# A fitted model's guesses for materials that may not exist (not first-principles results)

We ran ML-HSE06 on ordered Ti1.5Zr1.5N4 (Pmmn) and found that its estimated band gap is 0.33 eV.
We ran ML-r2SCAN+rVV10 on amorphous Zr81Mg10Ba9 oxide (remark: a learned potential made the glass) and found that its density is 5.29 g/cm³.
We ran ML-PBE0 on Bi8Ge5O20(CO4) (I-4) and found that its formation energy is -1.41 eV per atom.
When GdBiS3 (Pnma) is calculated with ML-r2SCAN, the electronic permittivity is 8.9.
When Be3Bi in contact with a-SiO2 is calculated with ML-r2SCAN (remark: a learned potential made the glass), the unrelaxed work of separation is 0.55 J/m².
When the dilute limit of Fe doping in fcc tin is calculated with ML-r2SCAN, the heat of solution from its element is 1.48 eV.
When a substitutional dysprosium impurity at the tungsten site in ordered W0.5Mo0.5TeSe (P-6m2) is calculated with ML-HSE06 (remark: further charges may be stable; 4f levels left out), the transition level above valence band (0/-1) is 0.25 eV.
We ran ML-r2SCAN with HSE06 band edges on IrSn in contact with aluminum nitride (10-10) (remark: this method failed a lab check) and found that its electron barrier is 3.12 eV.
We ran ML-r2SCAN+rVV10 on amorphous La96Ga4 oxide (remark: a learned potential made the glass) and found that its density is 6.17 g/cm³.
When VNi6Ge (R-3m) is calculated with ML-r2SCAN, the formation energy is -0.19 eV per atom.
We ran ML-r2SCAN with HSE06's shift on amorphous Pb41Fe35Si24 oxide (remark: a learned potential made the glass; this method failed a lab check) and found that its estimated Tauc gap is 3.58 eV.
When interstitial O in ZrSiGeO6 (C2/c) is calculated with an ML model of the study of a defect (r2SCAN, against HSE06's band edges) (remark: further charges may be stable), the defect's formation energy in mid-gap, under the growth that favours it is 4.03 eV.